Estimates, from a fitted model

compound | ML-estimated Young's modulus [GPa]
Cr<sub>2</sub>Al<sub>10</sub>Sr is 140
BaTm2O4 (Pnma) is 170
Ag<sub>2</sub>FeV is 120
Se<sub>0.09</sub>V<sub>0.91</sub>C<sub>0.94</sub> is 390
Yb<sub>1.05</sub>Sc<sub>0.95</sub>Si<sub>2</sub>O<sub>7</sub> is 200
Co0.43Sn0.57 is 160
Hf4AlN3 is 300
In<sub>13</sub>Co is 45
Ga<sub>4</sub>Co<sub>3</sub>Mn is 180
Ca3.54Tb1.46Ge4 is 90
Te<sub>0.94</sub>Se<sub>0.06</sub> is 41
Pt<sub>6</sub>Ba is 190
Be<sub>12</sub>Ta is 320
Pt<sub>0.62</sub>Rh<sub>0.38</sub> is 270
YFe<sub>1.79</sub>Mn<sub>0.21</sub>Si<sub>2</sub> is 180
RhAl<sub>2</sub>Y is 130
Ni<sub>7</sub>Te<sub>4</sub> is 100
CrAl<sub>2</sub> is 160
SrFeNiP2 is 120
Ga<sub>6</sub>H is 73
Cu<sub>4</sub>MnGe is 150
LaScN2 is 210
Ti<sub>4</sub>Mg<sub>3</sub>SrO<sub>12</sub> is 270
Ni<sub>5</sub>Ge<sub>2</sub>Sb<sub>2</sub> is 150